Rough figures, taken from calculations and perturbed at random

approximate HSE06 predicts that Mg on the Si sublattice as a nearest neighbour of the C vacancy in 4H-SiC (P63mc) has a binding energy of the -1 complex of 2.84 eV.
approximate HSE06 gives a single Mg atom replacing Zr and F at a site normally held by O side by side in monoclinic ZrO2 (remark: the host may rearrange around F_O–Mg_Zr(+1)) a +1/-1 thermodynamic level (from VBM) of 1.31 eV.
approximate HSE06 predicts that a complex of In at a Hf site and Lu substituting for Hf in monoclinic HfO2 (P21/c) has a binding energy for In_Hf(-1) + Lu_Hf(-1) → In_Hf–Lu_Hf(-2) of -0.02 eV.
approximate HSE06 gives Mg at an Al site beside substitutional Mg on the Al sublattice in α-Al2O3 (R-3c) (remark: the host may rearrange around Mg_Al–Mg_Al(+2)) an energy of the +2/+1 transition above the valence band top of -0.14 eV.
approximate HSE06 predicts that the P_C-V_C pair in diamond has a binding energy in the neutral charge state of 8.33 eV.